Estimated by a model fitted to DFT

YGa2(10-11)/FePt(100) stack | ML-r²SCAN+rVV10 | work of separation (WoS) 3.31 J/m^2
P-3m1 HfTe2(0001) on P4/nmm AgLaOS(001) | ML-r²SCAN+rVV10 (remark: this method failed a lab check: work of separation) | work of separation (WoS) 0.71 J/m^2
SnO2(100)/BP(100) stack | ML-r²SCAN+rVV10 | work of separation (WoS) 2.62 J/m^2
Pm-3m YbIn(100) on P6/mmm NbAu2(11-20) | ML-r²SCAN+rVV10 | work of separation (WoS) 2.83 J/m^2